Estimated by a model fitted to DFT

ML-estimated HSE06 run on InGaZnO4 [P2/m], Mg on In's site next to Te on O's site, an ordered alloy (remark: shallow levels aren't counted) finished: E_CBM - E(4+/3+) = 2.74 eV